Surrogate-model predictions

Compound  Theory  Remark  W_sep [J m⁻²]
cubic Nb3Au(100) on a cubic V(100) substrate  ML-estimated r2SCAN+rVV10  -  4.46
cubic CoAl(110) on a hexagonal CuI(11-20) substrate  ML-estimated r2SCAN+rVV10  this method failed a lab check: work of separation  1.18
cubic CsPbCl3(110) on a trigonal Si3N4(10-10) substrate  ML-estimated r2SCAN+rVV10  -  1.31
hexagonal WC(11-20) on a hexagonal Pt2B(0001) substrate  ML-estimated r2SCAN+rVV10  -  4.36
tetragonal IrO2(101) on a cubic LaMg3(111) substrate  ML-estimated r2SCAN+rVV10  -  4.97
tetragonal AgGaSe2(101) on a cubic PbSe(110) substrate  ML-estimated r2SCAN+rVV10  -  0.5
Pm-3m Ti3AlC(110) on F-43m BP(110)  ML-estimated r2SCAN+rVV10  this method failed a lab check: work of separation  3.31
Pm-3m SrTl(111) on R-3m YOF(0001)  ML-estimated r2SCAN+rVV10  this method failed a lab check: work of separation  0.54